Estimated by a model fitted to DFT

{"formula": "ZrO2", "sg": "P42/nmc", "case": "Lu migration by the interstitial mechanism, tetragonal, charge +3", "xc": "ML-estimated HSE06", "hopping barrier for long-range diffusion [eV]": 2.51}
{"formula": "GeO2", "case": "P atom at an interstitial site in the +3 charge state, α-quartz", "xc": "ML-predicted r2SCAN", "diffusion barrier [eV]": 1.63}
{"formula": "HfO2", "sg": "P21/c", "case": "Ni substituting Hf and migrating via a Hf vacancy in the +2 charge state, monoclinic", "xc": "ML-estimated HSE06", "migration energy [eV]": 3.37}
{"formula": "SiC", "sg": "P63mc", "case": "Hf_C bound to a nearest-neighbour C vacancy, q = +2, 4H", "xc": "ML-predicted HSE06", "rate-limiting migration barrier [eV]": 5.73}